Values estimated by a neural network for materials that may not exist (not simulated directly)

ML-r²SCAN+rVV10 gives the (203) surface of CTe2 [Cmce] a surface formation energy of 0.15 J m-2. ML-r²SCAN with HSE06 band edges predicts that ZrIr2 on 3C-SiC (110) (remark: this method failed a lab check) has an n-type barrier height of 0.67 eV. ML-r²SCAN with HSE06 band edges predicts that antisite Sb on the Te sublattice in trigonal AlSbTe3 [P-3m1] (remark: further charges may be stable) has a (0/−) CTL above the VBM of 0.00 eV. ML-r²SCANh gives Cu2GaN2S [Cmc21] an E_f of -0.05 eV per atom. ML-r²SCAN+U gives a neutral Ba vacancy in tetragonal BaLuCo2O6 [P4/mmm] (μ_Ba at the Ba-rich limit) a formation energy of 9.07 eV. ML-r²SCAN with HSE06's shift predicts that Sr-Te-O glass (cation ratio Sr:Te = 91:9) (remark: a learned potential made the glass; this method failed a lab check) has a predicted Tauc band gap of 3.57 eV. ML-r²SCAN+U+rVV10 predicts that tetragonal K2WBr2O4 [I4/m] has a hole mass of 2.63 m_0. ML-r²SCAN+rVV10 predicts that an orthorhombic Cs2ZnSe2(001) slab [Ibam] has an IP of 3.27 eV. ML-r2SCAN predicts that the Ag_Sb–Sb_Ag double antisite in monoclinic Ag5SbO5 [C2/m] (charge: 0) has a close anti-site pair energy of 2.60 eV. ML-r2SCAN gives tetragonal Ti6NiIn [P4/mmm] a predicted energy band gap of 0.00 eV. ML-r²SCAN+rVV10 with HSE06 band edges predicts that P6/mmm YCu5(10-10) on Fd-3m Si(111) (remark: this method failed a lab check) has an n-type barrier height of 0.48 eV. ML-r2SCAN gives cubic La2SnO [Fd-3m] an E_f of -1.97 eV per atom. ML-PBEsol gives a tetragonal SnGe2Si(312) slab [I-42d] a surface formation energy of 1.04 J m-2. ML-PBE0 predicts that monoclinic Zn5Mo2S4O7 [P21] has a static relative permittivity of 7.5. ML-r2SCAN predicts that trigonal SrAl2Hf2O8 [P31m] has an effective mass of electrons of 0.59 m_0. ML-r2SCAN predicts that trigonal Zn3Si5O13 [P-3] has a predicted energy band gap of 4.39 eV. ML-r²SCAN with HSE06 band edges predicts that a N vacancy in orthorhombic LaCd2NbN4 [Pmn21] (remark: further charges may be stable) has a (+/0) CTL above the VBM of 2.15 eV. ML-HSE06 predicts that hexagonal Tl3AsSeS3 [P63] has a predicted energy band gap of 1.94 eV. ML-r²SCAN+rVV10 with HSE06 band edges predicts that monolayer SnS on Zn(0001) (remark: this method failed a lab check) has an n-type barrier height of 0.89 eV. ML-r2SCAN predicts that Hf3Ge2 on BeTe (110) has an interfacial energy per unit area (γ_int) of 0.88 J m-2. ML-r2SCAN predicts that an orthorhombic YAg3Al2(130) slab [Cmcm] has a surface formation energy of 1.18 J m-2. ML-r²SCAN+rVV10 predicts that tetragonal Rb3Ta2Tl3O8 [I4/m] has a predicted energy band gap of 3.07 eV. ML-HSE06 predicts that tetragonal SrCa3Al4Ge4 [P42/mnm] has a predicted energy band gap of 0.00 eV. ML-r2SCAN predicts that Ca in Cu at 450 K has a grain boundary segregation free energy of -1.41 eV. ML-r2SCAN gives a monoclinic SnV4O12(001) slab [C2] a surface formation energy of 0.54 J m-2. ML-r²SCAN with HSE06's shift gives Sn-Te-Ge glass (32 at.% Te and 21 at.% Ge, balance Sn) (remark: a learned potential made the glass; this method failed a lab check) a predicted Tauc band gap of 0.27 eV. ML-r2SCAN predicts that Y24Zr3Sn7Rh3 [Im-3m] has an E_f of -0.54 eV per atom. ML-r²SCAN+rVV10 with HSE06 band edges gives Pn-3m SiC2N4(100) on R-3m BaGeF6(11-20) a valence band lineup (film measured from the substrate) of 3.48 eV. ML-r2SCAN gives orthorhombic BaPd [P212121] a predicted energy band gap of 0.00 eV. ML-r²SCAN+rVV10 predicts that Ta (110) bonded to orthorhombic perovskite-type YAlO3 (010) (remark: this method failed a lab check) has an interface separation energy of 2.78 J m-2. ML-HSE06 gives rhombohedral SrCa2Zr3Sc3N9 [R3m] a predicted energy band gap of 1.09 eV. ML-r2SCAN gives Na3InF7 [Cm] a predicted energy band gap of 1.16 eV.